1. Mn3Mo3Pd9Ru3Pb (Imma): ML-r2SCAN meta-GGA bulk modulus K 186 GPa
2. Ti2HfSe4 (C2/m): ML-r2SCAN meta-GGA bulk modulus K 71 GPa
3. tetragonal AuInSnTe4 (gold indium tin telluride) (I-4, no. 82): ML-r2SCAN+rVV10 bulk modulus K 30 GPa
4. tetragonal CsBS2 (I-42d, no. 122): ML-DFT (PBEsol) bulk modulus K 38 GPa